According to ML-r²SCAN, CuNi/amorphous ZrO2 (remark: a learned potential made the glass; this method failed a lab check) has an effective gate work function φm,eff of 4.24 eV.

At the ML-PBEsol with spin–orbit coupling level, AlPt2 (space group Immm) shows a ρ(300 K) of 12.3 μΩ cm.

At the ML-r2SCAN+rVV10 with HSE06 band edges level, a hydrogen interstitial defect (H_i) in Cu2 Si1 Te3 (space group Cc) (in the growth that favours it most) (remark: further charges may be stable) shows a ΔHf (EF = E_VBM + Eg/2) of 1.09 eV.

According to ML-HSE06 with spin–orbit coupling, the Si/Si0.71875Ge0.28125 interface, (110) orientation, at the in-plane lattice constant of GaAs (remark: this method failed a lab check) has a valence band lineup (Si measured from Si0.71875Ge0.28125) of -0.15 eV.

According to ML-r²SCAN, Li3Zn2Be2Al3S10 (space group P21) has a r2SCAN electronic dielectric constant of 4.42.

According to ML-HSE, interstitial Si in Mg7ZnSi4Se16 (space group P4/n) (remark: further charges may be stable) has a charge-state transition level (0/-) referenced to the VBM of 2.35 eV.

According to ML-r2SCAN+rVV10, Pb(001) on Ta-ended TaN(10−11) (tungsten carbide structure) (remark: this method failed a lab check) has a reversible work per unit area to separate the interface into two free surfaces of 2.23 J/m².

According to ML-r2SCAN+rVV10, a (0001)-oriented Ce3 Mn1 Na4 Se8 surface (space group R-3m) has a specific surface energy of 0.54 J/m².